Estimates, from a fitted model

Columns: ML-estimated in-plane lattice constant [nm]; ML-estimated bulk modulus [gigapascals]; ML-estimated thermal conductivity [W/(m K)]; ML-estimated melting temperature [K]
tetragonal RbEuCl₃ (P4/mbm, #127), 0.713 23 1.1 1000
tetragonal Na₄BeInGe₄ClO₁₂ (I4̄, #82), 0.942 61 2.3 1300
cubic YMn₂.₀₂Al₇.₇₁Zn₁₂.₂₃Pd₀.₀₄ (Fd3̄m, #227), 1.173 90 18 1100
hexagonal W₀.₄₆Mo₀.₅₄B₂ (P6₃/mmc, #194), 0.2995 310 50 2500
LuIr3 (P63/mmc), 0.4648 230 14 2400
cubic Cr₀.₈Ta₀.₂N₀.₇₃ (Fm3̄m, #225), 0.5831 270 11 2100
hexagonal Bi₃SeBS₉ (P6₃, #173), 0.940 30 0.79 830
cubic SmPdGd (F4̄3m, #216), 0.860 61 7.2 1300
tetragonal Tm₄Ge₂Se₃O₇ (I4₁/amd, #141), 0.884 110 2.5 1800
Rb2Cr3Cd2O12 (P213), 0.889 34 1.7 1000
trigonal Au₃As (P3̄m1, #164), 0.5135 110 20 850
cubic Ga₁.₇₇Sn₀.₂₃S₃.₀₅₇ (Ia3̄, #206), 0.844 41 1.9 1300
tetragonal SrLiPS₄ (I4₁/acd, #142), 0.871 33 1.5 1100
tetragonal B₂N₂Sr (P4/mbm, #127), 0.705 80 12 1900
tetragonal TbNi₂Sb₂ (I4/mmm, #139), 0.4322 100 19 1600
Cs2SeBr6 (Fm-3m), 1.089 14 0.50 900